ML-r²SCAN+rVV10 predicts that orthorhombic TiSi(110) with a tetragonal Th2N2Te(101) overlayer (remark: this method failed a lab check) has an interface separation energy of 1.47 J/m2. ML-r²SCAN+rVV10 gives hexagonal Hf(0001) with a delafossite PtCoO2(01-12) overlayer, coincidence cell 4 (remark: this method failed a lab check) an interface separation energy of 4.80 J/m2. ML-r²SCAN+rVV10 gives trigonal BaMg2Bi2(10-11) with a tetragonal Ga2AsP(100) [zincblende (110)] overlayer, coincidence cell 2 (remark: this method failed a lab check) an interface separation energy of 0.54 J/m2. ML-r²SCAN+rVV10 gives hexagonal GaN(11-20) with a tetragonal Nb3B2(100) overlayer, coincidence cell 4 (remark: this method failed a lab check) an interface separation energy of 3.02 J/m2. ML-r²SCAN+rVV10 gives γ′-Cu3Al(100) with a hexagonal Ta3AlC2(0001) overlayer (remark: this method failed a lab check) an interface separation energy of 4.40 J/m2. ML-r²SCAN+rVV10 predicts that ε-GaSe(0001) with a hexagonal Ru(0001) overlayer (remark: this method failed a lab check) has an interface separation energy of 1.01 J/m2. ML-r²SCAN+rVV10 predicts that M-LiTa3O8(110) with a fcc Cu(110) overlayer (remark: this method failed a lab check) has an interface separation energy of 0.92 J/m2. ML-r²SCAN+rVV10 gives monoclinic Hf2Te(100) with a MAX-phase Zr2InN(0001) overlayer (remark: this method failed a lab check) an interface separation energy of 2.62 J/m2. ML-r²SCAN+rVV10 predicts that cubic C(110) with a tetragonal PrOCl(001) overlayer (remark: this method failed a lab check) has an interface separation energy of 0.34 J/m2. ML-r²SCAN+rVV10 gives Pm-3m YMg(100) on Fm-3m NbN(100) (remark: this method failed a lab check) an interface separation energy of 2.32 J/m2. ML-r²SCAN+rVV10 gives cubic AlAs(110) with a C49 ZrSi2(001) overlayer (remark: this method failed a lab check) an interface separation energy of 1.15 J/m2. ML-r²SCAN+rVV10 gives tetragonal Hf5Te4(110) with a hcp Lu(0001) overlayer (remark: this method failed a lab check) an interface separation energy of 1.91 J/m2. ML-r²SCAN+rVV10 gives Pna21 ZnSiN2(010) on Imm2 Cu2GeTe3(010) (remark: this method failed a lab check) an interface separation energy of 0.65 J/m2. ML-r²SCAN+rVV10 predicts that MnTc(100) (Pm-3m) with an orthorhombic FeP2(101) overlayer, coincidence cell 2 (remark: this method failed a lab check) has an interface separation energy of 4.63 J/m2. ML-r²SCAN+rVV10 predicts that cubic AlAs(100) with a cubic MgSe2(100) overlayer, coincidence cell 2 (remark: this method failed a lab check) has an interface separation energy of 1.29 J/m2. ML-r²SCAN+rVV10 predicts that Pnma MoO3(100) on Pbcn Mo2N(101) (remark: this method failed a lab check) has an interface separation energy of 2.64 J/m2. ML-r²SCAN+rVV10 predicts that monoclinic In2Ge2O7(010) with a hexagonal Ti2AlC(0001) overlayer (remark: this method failed a lab check) has an interface separation energy of 4.16 J/m2. ML-r²SCAN+rVV10 predicts that monoclinic Nb2O5(001) with an orthorhombic InPO4(010) overlayer (remark: this method failed a lab check) has an interface separation energy of 0.82 J/m2. ML-r²SCAN+rVV10 gives Im-3m Fe(110) on P63/mmc SrIn2P2(0001) (remark: this method failed a lab check) an interface separation energy of 2.64 J/m2. ML-r²SCAN+rVV10 predicts that tetragonal V3B2(201) with a cubic NaCl(110) overlayer (remark: this method failed a lab check) has an interface separation energy of 0.86 J/m2. ML-r²SCAN+rVV10 gives half-Heusler LiZnP(110) with a cubic ZnS(100) overlayer (remark: this method failed a lab check) an interface separation energy of 0.98 J/m2. ML-r²SCAN+rVV10 predicts that Fddd Sc2Te3(001) on P63mc CdS(0001)A (remark: this method failed a lab check) has an interface separation energy of 0.82 J/m2. ML-r²SCAN+rVV10 predicts that P63/mmc Hf(10-10) on R-3m CuInO2(01-12) (remark: this method failed a lab check) has an interface separation energy of 3.94 J/m2. ML-r²SCAN+rVV10 gives orthorhombic MoP2(021) with a D022 NbGa3(112) overlayer (remark: this method failed a lab check) an interface separation energy of 2.38 J/m2.